Predictions of a model fitted to DFT for possibly hypothetical materials

MgCd3Ga2Ag2Te4S4 [Cm]
functional: ML-r2SCAN+rVV10
zero-point vibrational energy (ZPVE): 27.9 meV/atom

CoBOP [Pmc21, #26]
functional: ML-r²SCAN
zero-point vibrational energy (ZPVE): 83 meV/atom